ErAg5Si [Imma]
functional: ML-DFT (r2SCAN)
first (lowest) plasmon energy: 10.3 eV

HfAg [Pm-3m], (100) surface
functional: ML-DFT (r2SCAN)
tensile surface stress τ averaged over in-plane directions: 1.68 N/m

Na$_3$Se$_2$Br [C2]
functional: ML-hybrid DFT (HSE06)
predicted direct band gap: 2.32 eV

Ta$_2$Se [P-3m1]
functional: ML-DFT (r2SCAN)
T$_D$: 235 K